crystal  theory  remark  eWF [eV]
amorphous HfSiO4–largely disordered RuTa interface  ML-DFT (r2SCAN)  a learned potential made the glass; this method failed a lab check  4.3